Values estimated by a neural network:

ML-r²SCAN with HSE06 band edges run on LaGe/Ge (110) stack (remark: this method failed a lab check) finished: ΦBn = 0.61 eV
ML-r²SCAN with HSE06 band edges run on CaAl2/SiGe (001) stack (remark: this method failed a lab check) finished: ΦBn = 0.43 eV